crystal	space group	system	theory	remark	result
orthorhombic RhCaBa₂	Immm, #71	-	ML-r2SCAN meta-GGA	-	plasma frequency 2.51 eV
trigonal CdAs₂O₆(101̄2)	P3̄1m, #162	-	ML-r2SCAN meta-GGA	-	ionization energy 7.65 eV
orthorhombic InSiP₃	Pnma, #62	Se substitutional on P	ML-HSE06 hybrid DFT	further charges may be stable	transition level above valence band (+1/0) 0.45 eV
Al₀.₀₆₂₅Ga₀.₉₃₇₅As₀.₀₆₂₅Sb₀.₉₃₇₅/In₀.₅Al₀.₃₇₅Ga₀.₁₂₅As₀.₇₅Sb₀.₂₅ heterostructure, strained to GaSb (110)	-	-	ML-HSE06 with spin–orbit coupling	this method failed a lab check	electron barrier from the first layer into the second -0.43 eV